Output of a DFT surrogate for materials that may not exist (not simulated directly).

| Compound | Space group | Functional | States at Fermi level with spin-orbit coupling [per eV per atom] |
|---|---|---|---|
| Ba<sub>2</sub>MgAg<sub>3</sub>Li<sub>4</sub> | P-4m2 | ML-r²SCAN+rVV10 | 0.50 |